Crystal & Space group & Method & Remark & Result \\
\hline
a-Al$_2$O$_3$ covered by Ga$_3$Al, with 2 O/nm² at the interface & - & ML-DFT-r2SCAN & a learned potential made the glass & unrelaxed work of adhesion 1.84 J/m2 \\
Ba$_x$Sr$_{1-x}$TiO$_3$ (x = 0.5)/CaSnO$_3$, (001) orientation, at the in-plane lattice constant of AgSbO$_3$ & - & an ML model of a dielectric-dependent hybrid+SOC & this method failed a lab check & barrier height for holes going from the first layer to the second layer 1.14 eV \\
CuZn (110)–brookite-type TiO$_2$ (001) interface & - & ML-r2SCAN+rVV10 & this method failed a lab check & work of interfacial separation per unit area 0.85 J/m2 \\
HfMoSi2N5 & R3m & ML-DFT-r2SCAN & - & estimated VBM–CBM gap 0.11 eV \\